README: all listed values are machine-learned estimates of what the stated method would give and should not be cited as calculations or measurements. Some random noise has been added.

Modelling O at a site normally held by S in the first coordination shell of a single O atom replacing S in monolayer MoS2 (remark: all defects neutral) with ML-predicted HSE06, one finds that the binding energy is 0.50 eV.
The ML-predicted HSE06 value of the association energy (energy released on pairing, with all species neutral) for P occupying one O site paired with substitutional Br on the O site at nearest-neighbour distance in HfO2 (Pca21) is 3.54 eV.
Density functional theory with ML-predicted HSE06 puts the neutral-state binding energy for cuprite Cu2O containing one Zn atom in an interstitial position and the Ag_Cu substitutional defect as nearest neighbours at about 0.83 eV.
Next is fluorite CeO2 containing the F interstitial and Be substituting for Ce as nearest neighbours, where ML-predicted HSE06 puts the neutral-pair binding energy at 0.9 eV.
ML-predicted HSE06 neutral-pair binding energy (positive when the pair is more stable than its separate neutral parts) for substitutional Zn on the In site with a vacant As site as its nearest neighbour in In0.5Ga0.5As, with In and Ga in alternate (001) planes (the real alloy is mostly random): 1.5 eV.
In this work, the neutral-pair binding energy (positive when the pair is more stable than its separate neutral parts) for a single Zr interstitial taken up by a single P vacancy in zinc-blende GaP at the ML-predicted HSE06 level is 2.4 eV.
The value we adopt for the ML-predicted HSE06 binding energy (neutral pair relative to its separate neutral parts, positive if bound) of a defect pair in monolayer WS2 with an added Li atom on top of the layer next to an extra Cr atom on the monolayer is 1.00 eV.
Within ML-predicted HSE06, the binding energy (separated minus paired, all defects neutral) for the 1NN complex of a single Sb atom replacing O with a single Sb atom replacing O in hafnon, HfSiO4 comes to 1.2 eV.
The ML-predicted HSE06 prediction for the pair binding strength (energy by which the neutral pair lies below its separate neutral constituents) of anatase TiO2 with a single S interstitial sitting right next to Ru at an interstitial site is 2.26 eV.
The pair dissociation energy (energy needed to split the neutral pair into isolated neutral defects) that ML-predicted HSE06 assigns to the F-on-O substitution and the P_Ce substitutional defect in adjacent positions in the CeO2 lattice is 0.37 eV.
Within ML-predicted HSE06, the defect-pair binding energy for the nearest-neighbour configuration of a single Ni interstitial and a single Na interstitial in quartz-type GeO2 (remark: all defects neutral) comes to 1.0 eV.
For a system consisting of Hf occupying one Mo site immediately neighbouring the Zr interstitial in bulk 2H-MoS2, the ML-predicted HSE06 binding energy (energy released when two neutral defects form a neutral pair) is about 1.5 eV.
Q: What is the ML-predicted HSE06 pair binding strength (energy by which the neutral pair lies below its separate neutral constituents) for 4H-SiC with the Mo_i defect sitting right next to Na substituting for Si? A: 4.5 eV.
